Learned estimates of DFT results (not first-principles results)

monolayer antimonene on Pd(111) was studied in ML-r2SCAN+rVV10 with HSE06 band edges (remark: this method failed a lab check), where its electron Schottky barrier equals 1.0 eV.
Within ML-r2SCAN+rVV10 with HSE06 band edges, single-layer ZrS2 in contact with Sb (0001) (remark: this method failed a lab check) is found to have an electron Schottky barrier of 0.3 eV.
single-layer BiOCl in contact with PtTe was studied in ML-r2SCAN+rVV10 with HSE06 band edges (remark: this method failed a lab check), where its electron Schottky barrier equals 0.1 eV.
single-layer PtSe2 in contact with Ag (111) was studied in ML-r2SCAN+rVV10 with HSE06 band edges (remark: this method failed a lab check), where its electron Schottky barrier equals 0.7 eV.
monolayer SnSe on ZrSiSe was studied in ML-r2SCAN+rVV10 with HSE06 band edges (remark: this method failed a lab check), where its electron Schottky barrier equals 1.4 eV.
Within ML-r2SCAN+rVV10 with HSE06 band edges, single-layer ZrSe2 in contact with Tl (0001) (remark: this method failed a lab check) is found to have an electron Schottky barrier of 0.2 eV.
single-layer PtSe2 in contact with Nb2CS2 was studied in ML-r2SCAN+rVV10 with HSE06 band edges (remark: this method failed a lab check), where its electron Schottky barrier equals 1.4 eV.
monolayer MoTe2 on In(101) was studied in ML-r2SCAN+rVV10 with HSE06 band edges (remark: this method failed a lab check), where its electron Schottky barrier equals 0.4 eV.